Machine-learning estimates, not calculations

Crystal	Space group	Case	Method	Remark	Result
α-quartz SiO2	-	interstitial gallium (Ga_i) diffusion, charge state +3	estimated r²SCAN	-	migration barrier 0.2 eV
HfO2	Pca21	interstitial Co next to interstitial Li	estimated HSE	-	association energy (isolated defects minus complex) for Fermi level at the host's own trapped hole's level -0.28 eV
4H-SiC	P63mc	Au on C's site next to a vacancy of C	ML-HSE	shallow levels aren't counted	(+/0) CTL below the CBM 1.61 eV
β-Ga2O3	-	copper–sulfur defect pair (Cu_i–S_O)	estimated HSE	shallow levels aren't counted	(2+/+) CTL above the VBM 1.87 eV
2H-WSe2	-	fluorine–vacancy defect pair (F_i–V_W)	surrogate HSE	shallow levels aren't counted	(-/2-) CTL above the VBM 0.99 eV
Si	-	complex formed by vanadium in an interstitial position and copper in an interstitial position	ML-HSE	shallow levels aren't counted	(2+/+) CTL above the VBM 0.48 eV
MgO	-	vacancy–fluorine defect pair (V_O–F_O)	estimated HSE	-	association energy (isolated defects minus complex) for F_O• + V_O• -> (F_O–V_O)•• -0.42 eV
ZrSiO4	I41/amd	C on Zr's site next to Mg on Si's site	estimated HSE	-	association energy (isolated defects minus complex) for C_Zr•• + Mg_Si• -> (C_Zr–Mg_Si)••• 1.56 eV
AlN	-	strontium–silicon defect pair (Sr_Al–Si_Al)	surrogate HSE	shallow levels aren't counted	(2+/+) CTL above the VBM 0.28 eV
baddeleyite (ZrO2)	-	vacancy–lutetium defect pair (V_O–Lu_Zr)	ML-estimated HSE	shallow levels aren't counted	(0/-) CTL above the VBM 4.45 eV
alpha-Al2O3	R-3c	tungsten–chlorine defect pair (W_Al–Cl_O)	surrogate HSE	-	association energy (isolated defects minus complex) for neutral defects 2.72 eV
Ge	Fd-3m	Nb migration by the interstitial mechanism, diamond-cubic, charge +2	surrogate r²SCAN	-	migration barrier 1.49 eV
CdTe	-	interstitial hafnium (Hf_i) diffusion, charge state +4	estimated r²SCAN	-	migration barrier 1.46 eV
wurtzite GaN	P63mc	Fe on Ga's site next to Y on Ga's site	surrogate HSE	-	association energy (isolated defects minus complex) for Fe_Ga× + Y_Ga× -> (Fe_Ga–Y_Ga)× 0.07 eV
WS2	P63/mmc	Sn migration by the interstitial mechanism, bulk 2H, charge +2	surrogate HSE	-	migration barrier 1.44 eV
rhombohedral LaAlO3	-	yttrium–tantalum defect pair (Y_Al–Ta_La)	surrogate HSE	-	association energy (isolated defects minus complex) for Ta_La• + Y_Al× -> (Ta_La–Y_Al)• 0.39 eV
bixbyite In2O3	Ia-3	tin–iodine defect pair (Sn_In–I_O)	ML-predicted HSE	-	association energy (isolated defects minus complex) for I_O••• + Sn_In• -> (I_O–Sn_In)•••• -1.3 eV
ZnO	-	lanthanum–beryllium defect pair (La_Zn–Be_Zn)	ML-HSE	-	association energy (isolated defects minus complex) for Be_Zn× + La_Zn• -> (Be_Zn–La_Zn)• 0.31 eV
zircon-type HfSiO4	-	manganese–iron defect pair (Mn_i–Fe_Si)	ML-HSE	shallow levels aren't counted	(0/-) CTL above the VBM 4.47 eV
rutile GeO2	P42/mnm	B on Ge's site next to Sc on Ge's site	ML-HSE	-	association energy (isolated defects minus complex) for neutral defects 1.26 eV